Approximate values from a learned model for known or invented materials (not calculations)

* NiGe on diamond(001): ML-DFT (r2SCAN) specific interface energy γ$_{i}$ 3.99 J/m^2
* NbS on β-Ga$_{2}$O$_{3}$(001): ML-DFT (r2SCAN) specific interface energy γ$_{i}$ 0.23 J/m^2
* PdCoO$_{2}$ on O-terminated diamond(001): ML-DFT (r2SCAN) specific interface energy γ$_{i}$ -2.93 J/m^2
* TaB$_{2}$ on AlN(000$\bar{1}$): ML-DFT (r2SCAN) specific interface energy γ$_{i}$ 1.58 J/m^2
* Nb3Pt on AlN(0001): ML-DFT (r2SCAN) specific interface energy γ$_{i}$ 2.30 J/m^2
* Ni3Si on O-terminated diamond(110): ML-DFT (r2SCAN) specific interface energy γ$_{i}$ 0.56 J/m^2
* RuO2 on N-terminated diamond(001): ML-DFT (r2SCAN) specific interface energy γ$_{i}$ 1.94 J/m^2
* Pd$_{2}$Ga on CdSe(10$\bar{1}$0): ML-DFT (r2SCAN) specific interface energy γ$_{i}$ 0.89 J/m^2
* Sr5Ge3 on GaP(110): ML-DFT (r2SCAN) specific interface energy γ$_{i}$ -0.13 J/m^2
* NbO on InGaAs2(001): ML-DFT (r2SCAN) specific interface energy γ$_{i}$ -0.28 J/m^2
* VH2 on AlGaN2(000-1): ML-DFT (r2SCAN) specific interface energy γ$_{i}$ 0.65 J/m^2
* PtSi on AlN(0001): ML-DFT (r2SCAN) specific interface energy γ$_{i}$ 1.57 J/m^2
* IrTe$_{2}$ on Ge(001): ML-DFT (r2SCAN) specific interface energy γ$_{i}$ 0.61 J/m^2
* Sc$_{5}$Pb$_{3}$ on AlGaN$_{2}$(0001): ML-DFT (r2SCAN) specific interface energy γ$_{i}$ 0.06 J/m^2
* Yb$_{3}$Ge$_{5}$ on AlGaSb$_{2}$(001): ML-DFT (r2SCAN) specific interface energy γ$_{i}$ 0.33 J/m^2
* Hf2Pd on InAlP2(001): ML-DFT (r2SCAN) specific interface energy γ$_{i}$ -0.07 J/m^2